ML estimates:

According to ML-HSE06 hybrid DFT, amorphous Te0.64Sb0.14S0.14Si0.08 (remark: a learned potential made the glass) has an estimated band gap excluding tail states of 1.39 eV.
At the ML-r2SCAN meta-GGA level, amorphous Se65Al35 oxynitride with 13% N (remark: a learned potential made the glass) shows an estimated energy gap including band tails of 2.82 eV.
At the ML-HSE06 hybrid DFT level, amorphous Ga0.61Ge0.22Te0.17 (remark: a learned potential made the glass) shows an estimated band gap excluding tail states of 1.64 eV.
According to ML-r2SCAN meta-GGA, amorphous Al0.53Si0.32Sc0.15Ox (remark: a learned potential made the glass) has an estimated energy gap including band tails of 4.31 eV.
At the ML-r2SCAN meta-GGA level, amorphous Y50Sb50 oxynitride with 21% N (remark: a learned potential made the glass) shows an estimated energy gap including band tails of 2.54 eV.
At the ML-r2SCAN meta-GGA level, amorphous Mg57Al34Er9 oxide (remark: a learned potential made the glass) shows an estimated energy gap including band tails of 3.68 eV.
According to ML-r²SCAN+D3, amorphous Se0.49Ge0.25Ga0.18S0.08 (remark: a learned potential made the glass) has an estimated band gap excluding tail states of 1.80 eV.
At the ML-r²SCAN+D3 level, amorphous As0.38Sb0.33Te0.25Se0.04 (remark: a learned potential made the glass) shows an estimated band gap excluding tail states of 1.02 eV.
At the ML-HSE06 hybrid DFT level, amorphous Al0.6Si0.33Y0.07Ox (remark: a learned potential made the glass) shows an estimated energy gap including band tails of 5.56 eV.
At the ML-HSE06 hybrid DFT level, amorphous Te0.41Se0.27As0.23Ge0.09 (remark: a learned potential made the glass) shows an estimated band gap excluding tail states of 1.63 eV.
According to ML-r2SCAN meta-GGA, amorphous La0.45Si0.3Al0.25Ox (remark: a learned potential made the glass) has an estimated energy gap including band tails of 4.40 eV.
According to ML-r²SCAN+D3, amorphous Te0.5As0.18Sb0.17Ge0.1Se0.05 (remark: a learned potential made the glass) has an estimated band gap excluding tail states of 1.04 eV.
At the ML-r²SCAN+D3 level, amorphous Te0.46As0.35Ge0.11Si0.08 (remark: a learned potential made the glass) shows an estimated band gap excluding tail states of 1.11 eV.
According to ML-HSE06 hybrid DFT, amorphous Te0.8Sb0.12Ge0.08 (remark: a learned potential made the glass) has an estimated band gap excluding tail states of 1.14 eV.
At the ML-r2SCAN meta-GGA level, amorphous Al35Ta31Se29Ti5 oxide (remark: a learned potential made the glass) shows an estimated energy gap including band tails of 3.27 eV.
According to ML-r²SCAN+D3, amorphous As0.52S0.48 (remark: a learned potential made the glass) has an estimated band gap excluding tail states of 1.87 eV.
At the ML-r²SCAN+D3 level, amorphous S0.55Ge0.38Te0.07 (remark: a learned potential made the glass) shows an estimated band gap excluding tail states of 1.86 eV.
At the ML-r²SCAN+D3 level, amorphous S0.66Sb0.23Se0.11 (remark: a learned potential made the glass) shows an estimated band gap excluding tail states of 1.42 eV.
According to ML-r2SCAN meta-GGA, amorphous gallium yttrium tantalum oxynitride (Ga0.4Y0.33Ta0.27O1.265N0.336) (remark: a learned potential made the glass) has an estimated energy gap including band tails of 3.14 eV.
At the ML-r²SCAN+D3 level, amorphous Se0.66Si0.24S0.1 (remark: a learned potential made the glass) shows an estimated band gap excluding tail states of 2.22 eV.
At the ML-r2SCAN meta-GGA level, amorphous Si0.72Ta0.21Y0.07Ox (remark: a learned potential made the glass) shows an estimated energy gap including band tails of 4.11 eV.
At the ML-HSE06 hybrid DFT level, amorphous Ge0.82Mg0.18Ox (remark: a learned potential made the glass) shows an estimated energy gap including band tails of 4.49 eV.
At the ML-r2SCAN meta-GGA level, amorphous La0.47Al0.3Si0.23Ox (remark: a learned potential made the glass) shows an estimated energy gap including band tails of 4.33 eV.
At the ML-HSE06 hybrid DFT level, amorphous Si92La8 oxynitride with 29% N (remark: a learned potential made the glass) shows an estimated energy gap including band tails of 4.54 eV.